1. CsB7O10(OH)2 (C2/c): ML-r²SCAN constant-volume specific heat (Cv, 298 K) 0.659 J/(g K)
2. Ge/Si0.59375Ge0.40625 heterostructure, (001) orientation, at the in-plane lattice constant of GaAs: ML-HSE06 + SOC predicted bandgap of the second layer 0.81 eV